Properties predicted by machine learning for possibly hypothetical materials.

orthorhombic FeMg₂Rh [Cmcm, #63], (010) surface plane; ML-r2SCAN; work function: 3.37 eV
In0.375Ga0.625As0.4375Sb0.5625/InP on InP(001); ML-HSE06+SOC (remark: this method failed a lab check); hole barrier from the first layer into the second: 1.04 eV